Estimates, from a fitted model

# ML-estimated bulk modulus [gigapascals]; ML-estimated total thermal conductivity [W/(m K)]; ML-estimated mean atomic volume [Å^3]
In₄Nb₃, 119, 12.1, 20.4
Ag₃NaO₆Rh₂, 110, 1.74, 12.82
Gd₀.₅Bi₀.₅PtO₃, 158, 2.60, 13.28
Hf3As7, 124, 4.32, 18.83
Mo₂O₅Sr, 118, 4.89, 13.22
MnNiP, 131, 6.9, 12.00
NH₂.₉Se₀.₁, 13.3, 2.31, 8.48
C₂Na₂NiO₆, 67, 2.57, 10.64